Estimates from a network trained on simulations for known or invented materials.

[ML-r²SCAN] orthorhombic AgBa8Sn5 [P2221]: shear modulus = 13.1 GPa
[ML-r²SCAN] hexagonal aluminum [P63/mmc], dilute Se dopant: heat of solution from its element = 0.98 eV
[ML-r²SCAN with HSE06 band edges] tetragonal barium zirconate [I4/mcm], N on the O site (remark: further charges may be stable): transition level above valence band (+1/0) = 1.60 eV
[ML-r²SCAN+rVV10] monoclinic Ca3Cu3Ga8 [Cm]: estimated band gap = 0.00 eV
[ML-r²SCAN] monoclinic AsF4Rb [P21]: hole mass = 13.0 m_e
[ML-r²SCAN] Zn3(GaO3)2 [P-1], (011) surface: ionization potential = 6.72 eV
[ML-r²SCAN with HSE06 band edges] Li3GdTm3InS9 [P1], interstitial Li, in the growth that favours it most (remark: further charges may be stable): formation energy with Fermi level in mid gap = -0.09 eV
[ML-r²SCAN+rVV10] P-6m2 WN(0001) on Fm-3m ThN(100), fit 2 (remark: this method failed a lab check): work of separation = 4.27 J/m²
[ML-r²SCAN+rVV10] Nb3Au(111) (Pm-3n)/Pd2Si(0001) (P-62m) (remark: this method failed a lab check): work of separation = 4.13 J/m²
[ML-GGA-PBEsol] hexagonal AsCo4 [P-6m2]: resistivity at 300 K = 28.1 μΩ cm
[ML-r²SCAN+rVV10] Ra4SeS3 [Cmmm], neutral Se vacancy, Se-rich: formation energy = 5.16 eV
[ML-r²SCAN with hybrid band edges] amorphous B0.9Zn0.1O1.45 on 4H-SiC (remark: a learned potential made the glass; this method failed a lab check): electron barrier = 2.88 eV